Surrogate-model predictions

| crystal | symmetry | system | method | result |
|---|---|---|---|---|
| indium gallium zinc oxide | P2/m | (P$_{O}$–In$_{i}$) defect complex, an ordered alloy | estimated HSE06 hybrid DFT | E$_b$ ((P$_{O}$-In$_{i}$)$^{8+}$ from P$_{O}^{5+}$ + In$_{i}^{3+}$, positive = bound) -3.08 eV |
| hafnium zirconate | Pc | (Li$_{Zr}$–Mg$_{Hf}$) defect complex, an ordered alloy | ML-estimated HSE06 hybrid DFT | E$_b$ ((Li$_{Zr}$-Mg$_{Hf}$)$^{0}$ from Li$_{Zr}^{0}$ + Mg$_{Hf}^{0}$, positive = bound) 1.53 eV |
| o-hafnium dioxide | Pca2$_1$ | (Ag$_{Hf}$–Mn$_{Hf}$) defect complex | ML-HSE06 hybrid DFT | E$_b$ (E$_F$ at the CBM, positive = bound) -1.13 eV |
| 4H-carborundum | - | (Na$_{i}$–Na$_{i}$) defect complex | ML-estimated HSE06 hybrid DFT | E$_b$ ((Na$_{i}$-Na$_{i}$)$^{0}$ from Na$_{i}^{+}$ + Na$_{i}^{+}$ + 2 e⁻, positive = bound) -0.02 eV |
| zinc-blende gallium(III) antimonide | F-43m | (In$_{Ga}$–Mg$_{Ga}$) defect complex | surrogate HSE06 hybrid DFT | E$_b$ (neutral pair from neutral constituents, positive = bound) -0.02 eV |
| monoclinic ZrO2 | P21/c | Si on Zr's site next to interstitial H | ML-estimated HSE06 hybrid DFT | E$_b$ ((Si$_{Zr}$-H$_{i}$)$^{+}$ from Si$_{Zr}^{0}$ + H$_{i}^{+}$, positive = bound) 0.7 eV |
| diamond cubic Si | Fd-3m | In on Si's site next to interstitial N | ML-predicted HSE06 hybrid DFT | E$_b$ ((In$_{Si}$-N$_{i}$)$^{-}$ from In$_{Si}^{-}$ + N$_{i}^{0}$, positive = bound) 0.47 eV |
| cubic indium monophosphide | F-43m | (Al$_{In}$–As$_{In}$) defect complex | ML-estimated HSE06 hybrid DFT | E$_b$ (E$_F$ at the CBM, positive = bound) 0.07 eV |
| CuAu-I ordered InGaAs$_2$ | P-4m2 | (Nb$_{Ga}$–V$_{In}$) defect complex, an ordered alloy | estimated HSE06 hybrid DFT | E$_b$ (neutral pair from neutral constituents, positive = bound) 1.49 eV |
| wurtzite GaN | P63mc | interstitial Be next to interstitial F | ML-HSE06 hybrid DFT | E$_b$ ((Be$_{i}$-F$_{i}$)$^{+}$ from Be$_{i}^{2+}$ + F$_{i}^{-}$, positive = bound) 1.62 eV |
| wurtzite aluminium nitride | - | (Be$_{Al}$–Cd$_{Al}$) defect complex | surrogate HSE06 hybrid DFT | E$_b$ (E$_F$ at midgap, positive = bound) -0.45 eV |
| α-quartz germanium oxide | P3$_1$21 | (Se$_{O}$–Sr$_{Ge}$) defect complex | surrogate HSE06 hybrid DFT | E$_b$ (E$_F$ at the CBM, positive = bound) 0.56 eV |
| zinc-blende GaAs | F-43m | B on Ga's site next to S on As's site | surrogate HSE06 hybrid DFT | E$_b$ (E$_F$ at the CBM, positive = bound) -0.27 eV |
| c-indium sesquioxide | - | (F$_{O}$–Li$_{In}$) defect complex | ML-HSE06 hybrid DFT | E$_b$ ((F$_{O}$-Li$_{In}$)$^{2+}$ from F$_{O}^{+}$ + Li$_{In}^{+}$, positive = bound) 0.33 eV |
| hafnium(IV) silicate | I4$_1$/amd | (Mg$_{Si}$–V$_{O}$) defect complex | surrogate HSE06 hybrid DFT | E$_b$ ((Mg$_{Si}$-V$_{O}$)$^{2+}$ from Mg$_{Si}^{0}$ + V$_{O}^{2+}$, positive = bound) 1.96 eV |
| h-BN | P63/mmc | La on B's site next to Ta on B's site | surrogate HSE06 hybrid DFT | E$_b$ ((La$_{B}$-Ta$_{B}$)$^{-}$ from La$_{B}^{0}$ + Ta$_{B}^{-}$, positive = bound) 1.36 eV |